| compound | symmetry | case | theory | remark | result |
|---|---|---|---|---|---|
| Ag2Ga2Te3Se | C2 | Sr on Ag's site, in the growth that favours it most | ML-r²SCAN+rVV10 with HSE06 band edges | further charges may be stable | defect formation energy with EF halfway between the VBM and CBM 1.7 eV |
| (1 2 1)-oriented AgIn(SeO₃)₂ surface | Pnma, #62 | - | ML-r2SCAN | - | ionization potential 6.3 eV |
| Li₂Ti₃Sb₄ | P2₁/c, #14 | - | ML-r2SCAN | - | ΔHf -0.6 eV/atom |
| Y₃BiP₈ | R3m, #160 | - | ML-HSE06 | - | estimated energy gap 0.0 eV |
| (0 1 1)-oriented CaMgRh₂O₅ surface | Cmcm, #63 | from the bulk band edges | ML-HSE06 | - | ionization potential 6.0 eV |
| In0.3125Ga0.6875P/AlAs on GaP(001) | - | - | ML-HSE06+SOC | this method failed a lab check | valence band discontinuity ΔEv (positive if higher in In₀.₃₁₂₅Ga₀.₆₈₇₅P) 0.0 eV |
| HfGa₃ contact on α-Ga₂O₃ (11-20) | - | - | ML-r²SCAN with HSE06 band edges | this method failed a lab check | n-type SBH 0.3 eV |
| rubidium difluoroiodate | Pca2₁, #29 | - | ML-r2SCAN | - | shear modulus μ 8 GPa |
| CaRhUS₃ | Cmcm, #63 | - | ML-HSE06 | - | estimated energy gap 0.0 eV |
| melt-quenched amorphous Ge₀.₄₇Si₀.₃₁Na₀.₂₂O₁.₆₇ | - | - | ML-r2SCAN | a learned potential made the glass | εs 6.2 |
| AuCu3 on O-terminated diamond(111) | - | - | ML-r2SCAN | - | interfacial energy γ -1.4 J m⁻² |
| amorphous In85Si11Al4 oxide | - | - | ML-r²SCAN+rVV10 | a learned potential made the glass | formation energy E_f -2.0 eV/atom |